Surrogate-model predictions

| compound | space group | system | functional | migration barrier [eV] |
|---|---|---|---|---|
| rutile GeO2 | - | Co_{i} diffusion, q = 0 | estimated r2SCAN | 0.28 |
| Sc2O3 | Ia-3 | Sr migration by the vacancy mechanism, bixbyite, on Sc's site, paired with a vacancy of Sc, charge -4 | ML-r2SCAN | 2.66 |